Machine-learning estimates, not calculations

## orthorhombic Si2N2O in No. 36, vacancy-Cr pair (V_O–Cr_i)
ML-HSE results
binding energy (positive if they attract) (v_O(0) + Cr_i(+1) → v_O–Cr_i(+1)): 1.21 eV

## w-AlN, Fe-Y pair (FeAl–YAl)
ML-predicted HSE results
binding energy (positive if they attract) (Fe_Al(-1) + Y_Al(0) → Fe_Al–Y_Al(-1)): 0.17 eV

## zinc blende InP in No. 216, B-Sc pair (BIn–ScIn)
ML-estimated HSE results
binding energy (positive if they attract) (between neutral defects): -0.01 eV

## monoclinic HfZrO4 in No. 7, B-Sr pair (BHf–SrHf), ordered alloy
surrogate HSE results
binding energy (positive if they attract) (B_Hf(-1) + Sr_Hf(0) → B_Hf–Sr_Hf(-1)): 1.91 eV

## monoclinic HfO2 in No. 14, Lu-Mn pair (LuHf–MnHf)
surrogate HSE results
binding energy (positive if they attract) (Lu_Hf(-1) + Mn_Hf(+2) → Lu_Hf–Mn_Hf(+1)): 0.62 eV

## A-type La2O3, Ga-Zr pair (GaLa–ZrLa)
surrogate HSE results
binding energy (positive if they attract) (between neutral defects): 0.38 eV

## h-BN, F-Cl pair (F_N–Cl_i)
ML-HSE results
binding energy (positive if they attract) (F_N(0) + Cl_i(0) → F_N–Cl_i(0)): 3.18 eV

## diamond-cubic Ge, Pd-Be pair (Pd_Ge–Be_i)
ML-HSE results
binding energy (positive if they attract) (Pd_Ge(-1) + Be_i(+2) → Pd_Ge–Be_i(+1)): 1.16 eV

## monoclinic ZrO2 in No. 14, Ga-Si pair (GaZr–SiO)
ML-HSE results
binding energy (positive if they attract) (Ga_Zr(-1) + Si_O(+4) → Ga_Zr–Si_O(+3)): 3.08 eV

## zinc blende GaAs in No. 216, F-vacancy pair (FAs–VAs)
estimated HSE results
binding energy (positive if they attract) (F_As(+2) + v_As(+1) → F_As–v_As(+3)): 0.13 eV

## monoclinic Ga2O3, Be-Ni pair (Be_Ga–Ni_i)
ML-HSE results
binding energy (positive if they attract) (Be_Ga(0) + Ni_i(+2) → Be_Ga–Ni_i(+2)): 0.76 eV

## wurtzite GaN in No. 186, Mn-O pair (Mn_Ga–O_i)
estimated HSE results
binding energy (positive if they attract) (Mn_Ga(+1) + O_i(0) → Mn_Ga–O_i(+1)): 0.87 eV

## 4H-SiC, P-Sb pair (PSi–SbC)
estimated HSE results
binding energy (positive if they attract) (Fermi level at the conduction band's bottom): 0.73 eV

## InGaZnO4 in P2/m, La on Ga's site next to Zn on Ga's site, an ordered alloy
surrogate HSE results
binding energy (positive if they attract) (La_Ga(0) + Zn_Ga(-1) → La_Ga–Zn_Ga(-1)): 0.09 eV

## diamond cubic Si in Fd-3m, interstitial Co next to interstitial Li
ML-estimated HSE results
binding energy (positive if they attract) (Fermi level at the conduction band's bottom): 0.27 eV

## wurtzite ZnO, Mg-Se pair (MgZn–SeO)
estimated HSE results
binding energy (positive if they attract) (Mg_Zn(0) + Se_O(0) → Mg_Zn–Se_O(0)): -0.21 eV

## rutile SnO2 in No. 136, C-Ta pair (CO–TaSn)
estimated HSE results
binding energy (positive if they attract) (C_O(+4) + Ta_Sn(+1) → C_O–Ta_Sn(+5)): -1.1 eV

## molybdenite (MoS2) in No. 194, C-Mg pair (CS–MgMo)
ML-estimated HSE results
binding energy (positive if they attract) (Fermi level at mid-gap): 0.65 eV

## alpha-quartz SiO2 in P3221, interstitial F next to interstitial O
estimated HSE results
binding energy (positive if they attract) (between neutral defects): 1.91 eV

## alpha-Al2O3, C-Te pair (CO–TeO)
ML-predicted HSE results
binding energy (positive if they attract) (C_O(-1) + Te_O(0) → C_O–Te_O(-1)): 0.8 eV

## zinc blende ZnTe, Ca-Cl pair (CaZn–ClTe)
ML-estimated HSE results
binding energy (positive if they attract) (Ca_Zn(0) + Cl_Te(+1) → Ca_Zn–Cl_Te(+1)): 0.52 eV

## beta-Si3N4, C-Mg pair (CN–MgSi)
estimated HSE results
binding energy (positive if they attract) (C_N(+1) + Mg_Si(0) + h⁺ → C_N–Mg_Si(+2)): 2.73 eV

## GaSb-I, defect pair of Ga-site Cd and the vanadium interstitial
ML-predicted HSE results
binding energy (positive if they attract) (Fermi level at the valence band's top): 0.41 eV

## cubic BAs, Mo-Na pair (MoB–NaB)
surrogate HSE results
binding energy (positive if they attract) (between neutral defects): 1.79 eV

## cubic In2O3, Mo-Cl pair (Mo_In–Cl_i)
ML-predicted HSE results
binding energy (positive if they attract) (between neutral defects): 0.12 eV

## CuAu-I ordered InGaAs2 in No. 115, Ag-Cd pair (AgGa–CdIn), ordered alloy
estimated HSE results
binding energy (positive if they attract) (Ag_Ga(-1) + Cd_In(-1) → Ag_Ga–Cd_In(-2)): -0.21 eV

## 2H-WS2 in No. 194, Sb-W pair (SbW–WS)
ML-HSE results
binding energy (positive if they attract) (between neutral defects): 0.34 eV

## C in Fd-3m, Bi on C's site next to Mg on C's site
ML-HSE results
binding energy (positive if they attract) (Bi_C(+1) + Mg_C(-2) → Bi_C–Mg_C(-1)): 4.34 eV

## HfSiO4 in I41/amd, S on O's site next to a vacancy of O
ML-predicted HSE results
binding energy (positive if they attract) (between neutral defects): 0.49 eV

## cubic Y2O3 in Ia-3, In on Y's site next to Mo on Y's site
surrogate HSE results
binding energy (positive if they attract) (In_Y(0) + Mo_Y(+1) → In_Y–Mo_Y(+1)): 0.17 eV

## sphalerite-type CdTe, Cl-P pair (ClTe–PTe)
ML-predicted HSE results
binding energy (positive if they attract) (Cl_Te(+1) + P_Te(-1) → Cl_Te–P_Te(0)): 0.37 eV

## Cu2O in Pn-3m, interstitial Cu next to interstitial F
surrogate HSE results
binding energy (positive if they attract) (Cu_i(+1) + F_i(-1) → Cu_i–F_i(0)): 1.03 eV